Estimates from a network trained on simulations for known or invented materials (not calculations).

| formula | space group | method | result |
|---|---|---|---|
| LuPdSbO$_{6}$ | P$\bar{1}$, triclinic | ML-HSE06 | electronic contribution to the dielectric constant 5.08 |
| Mg$_{4}$Nb$_{2}$O$_{9}$ | P2$_{1}$/c, monoclinic | ML-HSE06 | electronic contribution to the dielectric constant 3.80 |
| SrLaAlTiO6 | P4mm | ML-r2SCAN | electronic contribution to the dielectric constant 4.77 |
| BeBi2Se4 | P-42m | ML-r2SCAN and PBEsol+U | electronic contribution to the dielectric constant 13.6 |
| AgMg$_{2}$GaO$_{4}$ | I$\bar{4}$2m, tetragonal | ML-r2SCAN and r2SCAN+rVV10 | electronic contribution to the dielectric constant 3.60 |
| Rb$_{2}$MoO$_{4}$ | Fd$\bar{3}$m, cubic | ML-r2SCAN | electronic dielectric permittivity ε$_{el}$ (r2SCAN meta-GGA) 2.66 |
| Mn$_{4}$BrCl$_{3}$O$_{12}$ | C2, monoclinic | ML-HSE06 | electronic contribution to the dielectric constant 4.17 |
| CrRh$_{3}$O$_{6}$ | P2/c, monoclinic | ML-r2SCAN+U and PBEsol+U | electronic contribution to the dielectric constant 12.1 |